Surrogate-model predictions

ML-predicted HSE06 gives a defect pair of lithium at an interstitial site and tin on the gallium site in β-gallia (C2/m) (remark: shallow levels aren't counted) a (+2/0) level's depth below the conduction band minimum of 0.05 eV.